Estimated by a model fitted to DFT

| Crystal | Functional | Work of separation [J/m²] |
|---|---|---|
| cubic YB<sub>6</sub> (111) with a D019 Ti<sub>3</sub>Al (0001) overlayer | ML-estimated r²SCAN+rVV10 | 4.09 |